Machine-learning estimates, not calculations

4H-SiC, tellurium-chlorine pair (Te_Si–Cl_i) by estimated DFT-HSE06 (remark: shallow levels aren't counted) => (+1/-1) charge transition level above the VBM 2.62 eV
baddeleyite-type HfO2, lutetium-nickel pair (Lu_Hf–Ni_Hf) by ML-estimated DFT-HSE06 (remark: shallow levels aren't counted) => (-2/-3) charge transition level above the VBM 1.97 eV
wurtzite GaN (P63mc), C on Ga's site next to Nb on Ga's site by ML-predicted DFT-HSE06 (remark: shallow levels aren't counted) => (+3/+2) charge transition level above the VBM 1.79 eV
InGaZnO4 (P2/m), tungsten-lithium pair (W_In–Li_i), an ordered alloy by estimated DFT-HSE06 (remark: shallow levels aren't counted) => (+3/+2) charge transition level above the VBM 2.3 eV
zinc-blende SiGe, beryllium-hydrogen pair (Be_i–H_i), an ordered alloy by ML-DFT-HSE06 (remark: shallow levels aren't counted) => (+1/-1) charge transition level above the VBM 0.92 eV
zinc-blende ZnS, potassium substituting for zinc paired with fluorine substituting for sulfur by ML-predicted DFT-HSE06 (remark: shallow levels aren't counted) => (0/-2) charge transition level above the VBM 3.1 eV
hexagonal La2O3 (P-3m1), cadmium-zirconium pair (Cd_La–Zr_La) by ML-DFT-HSE06 (remark: shallow levels aren't counted) => (0/-2) charge transition level above the VBM 4.84 eV
sinoite (Si2N2O), beryllium-magnesium pair (Be_Si–Mg_Si) by estimated DFT-HSE06 (remark: shallow levels aren't counted) => (-3/-4) charge transition level above the VBM 3.64 eV
monoclinic ZrO2, magnesium-tungsten pair (Mg_Zr–W_Zr) by ML-estimated DFT-HSE06 (remark: shallow levels aren't counted) => (+2/0) charge transition level above the VBM 0.98 eV
low quartz (SiO2), silver-carbon pair (Ag_Si–C_O) by estimated DFT-HSE06 (remark: shallow levels aren't counted) => (+1/-1) charge transition level above the VBM 3.47 eV
h-BN, silicon-tantalum pair (Si_N–Ta_B) by ML-predicted DFT-HSE06 (remark: shallow levels aren't counted) => (+3/+2) charge transition level above the VBM 0.72 eV
alpha-quartz GeO2, tellurium-titanium pair (Te_O–Ti_Ge) by ML-DFT-HSE06 (remark: shallow levels aren't counted) => (+1/0) charge transition level above the VBM 2.13 eV